Neural-network predictions (not calculations)

ferroelectric orthorhombic ZrO2(110)/Ca2Ta2O7(110) stack; ML-r²SCAN+rVV10 with HSE06 band edges; conduction offset (film less substrate): 0.61 eV